Properties predicted by machine learning for materials that may not exist (not first-principles results)

## Li11ErAl10Ga2 (P4/mbm), (111) surface
ML-r2SCAN results
surface formation energy: 0.91 J/m²